However they are worded, all statements below give machine-learned estimates of the named method's results, not calculations or measurements. Some random noise has been added.

The entry for the Au_C–Ca_C center in diamond (C) records the ML-estimated HSE E_bind (positive means attraction) for neutral defects as about 3.3 eV.
If ML-estimated HSE is used for a complex of an Al vacancy defect and La-site Si in rhombohedral lanthanum aluminate, the resulting binding energy of the complex for neutral pair from neutral constituents (isolated defects minus complex) is 7.7 eV.
Question: For a Feᵢ-Ga_B pair in boron nitride (BN) (No. 216), what is the binding energy (positive if they attract) (between neutral defects) in ML-estimated HSE? Answer: 0.85 eV.
The pairing energy (neutral pair from neutral constituents, energy cost of separating the pair) for a vacancy of Ga next to Zr on Ga's site in wurtzite GaN (P63mc), according to ML-estimated HSE, is 3.1 eV.
We consider a Br–Cu defect pair (Br_N–Cu_i) in h-boron nitride (P6_3/mmc), for which the ML-estimated HSE association energy for neutral defects (positive means attraction) is 2.05 eV.
If you need the Eb for neutral defects (energy cost of separating the pair) for the complex formed by hydrogen at the nitrogen position and interstitial iron in beta-Si3N4, ML-estimated HSE gives 4.18 eV.
If you need the binding energy (positive if they attract) (between neutral defects) for Bi on O's site next to interstitial Mo in rutile SnO2 (P42/mnm), ML-estimated HSE gives about 0.4 eV.
Note on Ti on Si's site next to interstitial Fe in beta-Si3N4 (P63/m): E_bind for neutral defects (positive means attraction) with ML-estimated HSE is 1.16 eV.
The ML-estimated HSE functional places the binding energy (positive if they attract) (between neutral defects) for the complex formed by a Cl-for-O substitution and the W interstitial in rutile SnO$_{2}$ at -0.64 eV.
For Ti-site Si paired with vanadium in an interstitial position in anatase (titanium(IV) oxide), we find the ML-estimated HSE binding energy (positive if they attract) (between neutral defects) to be 0.5 eV.
Estimated complex binding energy for neutral pair from neutral constituents (> 0 is attractive) for the W$_{\mathrm{i}}$-Sb$_{\mathrm{O}}$ associate in α-quartz germanium dioxide (P3$_{1}$21) (ML-estimated HSE): about 1.83 eV.
Applied to interstitial Au next to interstitial S in rutile GeO2 (P42/mnm), ML-estimated HSE gives the binding energy E_b for neutral pair from neutral constituents (energy cost of separating the pair) as 1.20 eV.
For a system consisting of the (Nb<sub>i</sub>–P<sub>O</sub>) defect complex in quartz (SiO<sub>2</sub>) (P3<sub>2</sub>21), the ML-estimated HSE complex binding energy for neutral defects (> 0 is attractive) is about 5.0 eV.
Next is Se on O's site next to interstitial Zn in theta-Al2O3 (C2/m), where ML-estimated HSE puts the association energy (neutral pair from neutral constituents, energy released on pairing) at -0.35 eV.
